# Estimates from a network trained on simulations for possibly hypothetical materials (not first-principles results)

When LiZrSe2 (I4_1/amd, no. 141) is calculated with ML-DFT (r2SCAN), the elastic stiffness C12 is 37 GPa. When mercuric chromate (HgCrO4) (C2/c, no. 15) is calculated with ML-DFT (r2SCAN), the elastic stiffness C12 is 24 GPa. When Y4Te3 (R-3m, no. 166) is calculated with ML-r2SCAN+rVV10, the elastic stiffness C12 is 38 GPa. When LaIr2AsRb (P4/nmm, no. 129) is calculated with ML-DFT (r2SCAN), the elastic stiffness C12 is 54 GPa. When Y2RhSbSi (C2/m, no. 12) is calculated with ML-DFT (r2SCAN), the elastic stiffness C12 is 67 GPa. When RbCeCr2O8 (C2/m, no. 12) is calculated with ML-DFT (r2SCAN), the elastic stiffness C12 is 20 GPa. We ran ML-DFT (r2SCAN) on Sc2Mn12Si7 (P-6, no. 174) and found that its elastic stiffness C12 is 46 GPa. We ran ML-DFT (r2SCAN) on Cu3GaSb8Zr16 (R3m, no. 160) and found that its elastic stiffness C12 is 85 GPa. We ran ML-DFT (r2SCAN) on YGaZn2 (P4/mmm) and found that its elastic stiffness C12 is 49 GPa. We ran ML-DFT (r2SCAN) on Ca2Ac3In4OsPd4 (Pnma, no. 62) and found that its elastic stiffness C12 is 50 GPa. We ran ML-DFT (r2SCAN) on K2AlP3O10 (P2_1/c, no. 14) and found that its elastic stiffness C12 is 21 GPa. We ran ML-DFT (r2SCAN) on Sc5AgAu4 (Cmmm, no. 65) and found that its elastic stiffness C12 is 86 GPa. We ran ML-DFT (r2SCAN) on sodium tetratitanate (Na2Ti4O9) (C2/m, no. 12) and found that its elastic stiffness C12 is 69 GPa. When RhVS4 (Cm, no. 8) is calculated with ML-r2SCAN+rVV10, the elastic stiffness C12 is 24 GPa. When LaMoAl11 (P312) is calculated with ML-DFT (r2SCAN), the elastic stiffness C12 is 55 GPa. We ran ML-DFT (r2SCAN) on Mn4GaC2 (P-3m1, no. 164) and found that its elastic stiffness C12 is 94 GPa. When B1 sodium iodide is calculated with ML-r2SCAN+rVV10, the elastic stiffness C12 is 8 GPa. When Ca2MnIr4Ge3 (P-4m2, no. 115) is calculated with ML-DFT (r2SCAN), the elastic stiffness C12 is 109 GPa. We ran ML-DFT (r2SCAN) on Nb3Zn10Si3NiIr (P6_3/mmc, no. 194) and found that its elastic stiffness C12 is 110 GPa. When tritin tetroxide (Sn3O4) (Pbam, no. 55) is calculated with ML-DFT (r2SCAN), the elastic stiffness C12 is 27 GPa. We ran ML-DFT (r2SCAN) on Sr5ScAl3 (P-62m, no. 189) and found that its elastic stiffness C12 is 19 GPa. We ran ML-DFT (r2SCAN) on Mg3Ga2Zn4 (C2/m, no. 12) and found that its elastic stiffness C12 is 45 GPa. When Sc6Si2Pd2S3 (P21212) is calculated with ML-DFT (r2SCAN), the elastic stiffness C12 is 72 GPa. When Cu2AuTeSe4 (I-42m, no. 121) is calculated with ML-DFT (r2SCAN), the elastic stiffness C12 is 62 GPa.